{"formula": "KAs4O6(P3)", "sg": "P6/mmm", "case": "(11-20) surface plane, from the bulk band edges", "xc": "ML-HSE06", "E_vac − E_VBM [eV]": 5.61}
{"formula": "CdAl4O7", "sg": "P2", "case": "(21-1) surface, from the bulk band edges", "xc": "ML-r2SCAN", "E_vac − E_VBM [eV]": 7.67}
{"formula": "SbCrO4F(010) surface", "sg": "Pmma", "case": "from the bulk band edges", "xc": "ML-r2SCAN", "E_vac − E_VBM [eV]": 7.72}
{"formula": "ordered Ca0.5Sr0.5O(110) surface", "sg": "P-421m", "case": "from the bulk band edges", "xc": "ML-HSE06", "E_vac − E_VBM [eV]": 4.63}
{"formula": "CaV2O6(010) surface", "sg": "Pmn21", "case": "from the bulk band edges", "xc": "ML-HSE06", "E_vac − E_VBM [eV]": 9.01}
{"formula": "RaSr7Ta32O88(2-1-12) surface", "sg": "P312", "case": "from the bulk band edges", "xc": "ML-HSE06", "E_vac − E_VBM [eV]": 8.29}
{"formula": "Mg3WO6", "sg": "Pa-3", "case": "(110) surface, from the bulk band edges", "xc": "ML-HSE06", "E_vac − E_VBM [eV]": 7.48}
{"formula": "BaZnO3(10-10) surface", "sg": "P63/mmc", "case": "from the bulk band edges", "xc": "ML-HSE06", "E_vac − E_VBM [eV]": 4.64}
{"formula": "HgTa2O6", "sg": "Pnma", "case": "(130) surface, from the bulk band edges", "xc": "ML-HSE06", "E_vac − E_VBM [eV]": 8.15}
{"formula": "KAg3O2(001) surface", "sg": "P21/m", "case": "from the bulk band edges", "xc": "ML-HSE06", "E_vac − E_VBM [eV]": 4.27}
{"formula": "NaRuO3(0001) surface", "sg": "R-3", "case": "from the bulk band edges", "xc": "ML-r2SCAN", "E_vac − E_VBM [eV]": 4.16}
{"formula": "Y3ZrO6(100) surface", "sg": "Ama2", "case": "from the bulk band edges", "xc": "ML-HSE06", "E_vac − E_VBM [eV]": 3.01}